ML-r2SCAN+rVV10 gives the Sn2SiSe6 (100) surface [C2/c] a specific surface energy of 0.27 J/m².

ML-DFT (r2SCAN) gives the Pt5Ca (001) surface [P-1] a specific surface energy of 1.59 J/m².